## Cr3MgSe4 in I4/mmm
ML-r2SCAN, from the Fermi surface results
mean plasma frequency: 2.8 eV

## Ba3Mg9Ge4O4 in R-3
ML-r2SCAN+rVV10 results
mean lattice thermal conductivity with one isotope of each element at 300 K by the Boltzmann equation in r2SCAN: 2.9 W/(m K)

## Bi2Te2O bilayer
ML-r2SCAN+rVV10 results
remark: this method failed a lab check
work of separation: 0.31 J/m²

## HfN(100) contact to ML WSi2N4
ML-r2SCAN+rVV10 with HSE06 band edges results
remark: this method failed a lab check
electron barrier: 0.0 eV